Rough figures, taken from calculations and perturbed at random

Calculations on substitutional Ge on the Al site as a nearest neighbour of the V_O defect in α-Al2O3 with approximate HSE06 (remark: Ge_Al–v_O(-3) can rearrange into a lower defect; Ge_Al–v_O can rearrange into a lower defect; some electrons of Ge_Al(-3) may be the host's own) yield a defect-pair binding energy for Ge_Al(-3) + v_O(0) → Ge_Al–v_O(-3) of 3.4 eV.